Surrogate-model predictions

Formula & Method & Remark & Work of separation [J/m²] \\
\hline
Rh(001)/tetragonal zirconia-type ZrO2(101) interface & surrogate r2SCAN+rVV10 & this method failed a lab check: a work of adhesion's change between two substrates & 1.63 \\
cubic ZrRu(100)/cubic Mg2Sn(110) interface & surrogate r2SCAN+rVV10 & this method failed a lab check: work of separation & 2.99 \\
cubic Cu3Au(110)/face-centered cubic Ni(110) interface & surrogate r2SCAN+rVV10 & - & 3.55 \\
Pm-3m LiTl(100) on I4/mmm In(101) & surrogate r2SCAN+rVV10 & - & 1.17 \\
rutile-type IrO2(101)/hexagonal La10Si8O3(10-10) interface & surrogate r2SCAN+rVV10 & - & 3.6 \\
CuZn(110) on SrO(001) (rock salt structure) & surrogate r2SCAN+rVV10 & this method failed a lab check: a work of adhesion's change between two substrates & 0.9 \\
B2 NdCd(110)/stannite-type Cu2CdSnTe4(101) interface & surrogate r2SCAN+rVV10 & this method failed a lab check: work of separation & 1.7 \\
L12 ThRh3(110)/orthorhombic Si2CN4(100) interface & surrogate r2SCAN+rVV10 & this method failed a lab check: work of separation & 2.12 \\
AlB2-type YbSi2(11-21)/orthorhombic Ag2SiO3(001) interface & surrogate r2SCAN+rVV10 & this method failed a lab check: work of separation & 2.55 \\
monoclinic MgGeO3(110)/cubic AlP(110) interface & surrogate r2SCAN+rVV10 & - & 0.72 \\
cubic K2Pt(110)/monoclinic BiO2(100) interface & surrogate r2SCAN+rVV10 & - & 1.44 \\
Ta(110) on ScN(001) (rock salt structure) & surrogate r2SCAN+rVV10 & this method failed its lab check & 2.34 \\
hexagonal TiB2(10-11)/hexagonal MoC(10-10) interface & surrogate r2SCAN+rVV10 & - & 4.48 \\
P63mc MoN(11-20) on Pm-3m BaMoO3(110) & surrogate r2SCAN+rVV10 & - & 1.81 \\
pyrochlore Lu2Sn2O7(110)/B3 BeTe(110) interface & surrogate r2SCAN+rVV10 & - & 0.73 \\
hexagonal BeO(10-10)/orthorhombic SrCaSn(001) interface & surrogate r2SCAN+rVV10 & - & 1.03 \\